Estimates, from a fitted model

For each compound: ML-estimated transverse velocity [mm/μs]; ML-estimated heat conductivity [W/(m K)]; ML-estimated nanoindentation hardness [HV]; ML-estimated formation enthalpy [eV/atom]
Zr5Se8: 2.47, 7.3, 331, -1.56
CaGe₂MgO₆: 3.76, 5.4, 729, -2.60
Ni0.3Zn0.7As2O4: 2.26, 1.72, 349, -1.45
Hf₀.₈Sc₀.₂CoSb: 2.82, 6.8, 863, -0.73
Ir₀.₉₉Pt₀.₀₁Sb₃: 2.70, 14.4, 589, -0.46
BaSn₀.₉₅Zr₀.₀₅O₃: 3.81, 7.5, 974, -2.64
tetragonal CaCo₁.₄₅Fe₀.₅₅As₂ [I4/mmm, #139]: 2.63, 9.9, 481, -0.62
CrSe₃Y: 2.46, 1.58, 327, -1.40
Ca₀.₉Ba₀.₁Co₁.₀₈₅Ni₀.₇₈₅As₂: 2.54, 12.8, 482, -0.66
Na0.1Ag0.9GeS3: 1.85, 0.67, 153, -0.38
NaAl2Pd: 2.87, 58, 400, -0.50
Cd₀.₇₄Fe₀.₁₈Mg₀.₀₈Ga₀.₁₉₉Al₁.₇₉₁O₄: 3.92, 4.92, 1012, -2.82
GdO: 2.87, 16.0, 743, -3.13
Cr2CoC [P63/mmc]: 3.82, 11.0, 949, -0.09
Ba₅Ge₀.₁₆Si₇.₈₄O₂₁: 3.09, 2.03, 626, -3.30
rhombohedral CO₄Sr₂ [R3̄, #148]: 2.53, 2.42, 322, -2.79
OsBr4: 1.18, 1.41, 115, -0.31
trigonal Bi₂Sr₃ [P3̄m1, #164]: 1.75, 1.14, 111, -0.99
HgNi₂Sb₂Ti: 2.33, 3.01, 493, -0.44
BaCO₂: 1.94, 2.54, 273, -2.23
C₂K₂NiO₆: 2.77, 2.36, 280, -1.77
In₂O₇Ti₂: 3.81, 2.46, 1101, -2.65
Cu₀.₆₄Ag₀.₃₆GaTe₂: 1.94, 2.33, 247, -0.33
Ni₁₉Ge₁₁.₉₇Ga₀.₀₃: 2.68, 13.3, 562, -0.32